Compound & Space group & Method & Remark & Result \\
\hline
amorphous Si60Ir32Al8 oxide & - & ML-r2SCAN+rVV10 & a learned potential made the glass & ρ 3.95 g/cm³ \\
zirconium disulfide monolayer/rhodium (100) & - & ML-r2SCAN+rVV10 with HSE06 band edges & this method failed a lab check & barrier height Φ$_{Bn}$ 0.68 eV \\
Y$_2$C$_3$Sb & R$\bar{3}$m & ML-r²SCAN & - & electrical resistivity at 300 K 29.9 μΩ·cm \\
V4WMn & P2/m & ML-r²SCAN & - & E$_f$ -0.05 eV per atom \\
sodium cadmium iron oxide Na$_{12}$CdFe$_3$O$_4$ & C2 & ML-r²SCAN & - & bulk modulus 25.1 GPa \\
bilayer FeMnCl$_4$ & - & ML-r2SCAN+rVV10 & this method failed a lab check & work of separation W$_{sep}$ 0.205 J m⁻² \\
P-6m2 TaN(10-10) on P42/m PdS(001) & - & ML-r2SCAN+rVV10 & this method failed a lab check & W$_{sep}$ 1.09 J m⁻² \\
amorphous Mo52B48 & - & ML-r²SCAN & a learned potential made the glass & E$_{form}$ -0.12 eV per atom \\